Learned estimates of DFT results (not first-principles results):

Zn on Si's site in ZnSi3P2 in I-4m2 (in the growth that favours it most) was studied in ML-r2SCAN+rVV10 with HSE06 band edges (remark: further charges may be stable), where its formation energy at the VBM for charge state -1 equals 1.87 eV.
Within ML-r2SCAN+rVV10, monoclinic SnAsO₃F in P2₁/c, No. 14 is found to have a vibrational free energy at 1000 K of -263 meV per atom.
ZrRu6Ga in P4/mmm was studied in ML-r²SCAN, where its ΘD equals 397 K.
Within ML-r²SCAN, monoclinic AuInS₂ in P2/c, No. 13 is found to have an E_coh of 3.43 eV atom⁻¹.
Within ML-r²SCAN, trigonal Ca₂₄Ru₅MoO₃₆ in P3̄, No. 147 is found to have an E_coh with spin-orbit coupling of 5.58 eV atom⁻¹.
Within ML-r2SCAN+rVV10, Si8SbAs3Se9S3 in R3m (at 300 K) is found to have a median τ of heat-carrying phonons of 17.7 ps.
Within ML-r2SCAN+U shifted to the HSE06 gap, orthorhombic SrCuFeO₃ in Cmce, No. 64 is found to have an Abbe number of 9.9.
A germanium dopant on an arsenic site (GeAs) in cubic ordered In₀.₇₅Ga₀.₂₅As in P4̄3m, No. 215 (at the chemical potential limit most favorable to the defect) was studied in ML-r2SCAN+rVV10 with HSE06 band edges (remark: further charges may be stable), where its formation energy at the VBM for charge state -1 equals 1.02 eV.
trigonal ordered Rb₁.₅K₀.₅BeF₄ in P3̄m1, No. 164 was studied in ML-r²SCAN, where its hole effective mass along the c axis equals 17.1 m0.
Within ML-r2SCAN+U, cubic TlMgPdF₅ in F4̄3m, No. 216 is found to have a net spin moment of 0.000 μB/atom.
Cr5Te in Pmmm was studied in ML-r²SCAN, where its crystallographic density Dx equals 6.74 g/cm³.
MgSc2Zn3Bi6 in P3m1 was studied in ML-r²SCAN, where its density of states at the Fermi level equals 0.250 per eV per atom.
monoclinic Zr₅In₂ in C2/m, No. 12 was studied in ML-r²SCAN, where its cell volume per atom equals 22.6 A^3/atom.
Within ML-r2SCAN+rVV10, LaAu2BiSe in P21/m is found to have an interband ε2 at 1 eV of 17.6.
Within ML-r²SCAN, rhombohedral Sr₂IrC in R3̄, No. 148 is found to have a largest phonon DOS gap of 529 cm-1.
Within ML-r2SCAN+rVV10, SrTa2Se6 in P2/c is found to have a ΔEf with SOC of -1.09 eV atom⁻¹.
Within ML-r2SCAN+rVV10, rhombohedral Gd₂Sr₃Mn in R3̄m, No. 166 is found to have a magnetization of 0.083 T.
Within ML-r2SCAN+rVV10 and r2SCAN, orthorhombic Ca₂USe₅ in Pnma, No. 62 is found to have an e⁻ polaron eff. mass of 3.07 m0.
Within ML-r²SCAN, hexagonal HoPtIn in P6̄2m, No. 189 is found to have a density of states at the Fermi level of 0.76 per eV per atom.
hexagonal ordered Hf₀.₅Ti₀.₅B₂ in P6/mmm, No. 191 was studied in ML-r²SCAN, where its bulk-to-shear modulus ratio equals 1.006.
Within ML-r²SCAN, orthorhombic BiCoO₃ in Pnma, No. 62 is found to have a vibrational free energy at 298 K of 17 meV per atom.
orthorhombic La₂Cu₂Sn₃ in Cmcm, No. 63 was studied in ML-r²SCAN, where its ρλ along the worst axis equals 86 ×10⁻¹⁶ Ω m².
Within ML-r²SCAN, tetragonal La₂Rh₃IrGe₄ in P4̄m2, No. 115 is found to have an elastic stiffness C11 of 230 GPa.
monoclinic Ga₃HoO₆ in Pc, No. 7 was studied in ML-r2SCAN+U, where its average phonon frequency ⟨ω⟩ equals 370 cm-1.